formula	space group	functional	mean phonon frequency [cm-1]
La₃CuO₅	R3m, no. 160	ML-r²SCAN	255
Ca4B6O12Se	I-43m	ML-r²SCAN	556